# Neural-network predictions for materials that may not exist (not calculations)

* monoclinic ordered Ba<sub>0.5</sub>Sr<sub>0.375</sub>Ca<sub>0.125</sub> in C2/m: ML-r2SCAN Im ε<sub>inter</sub> at ħω = 2 eV 6.39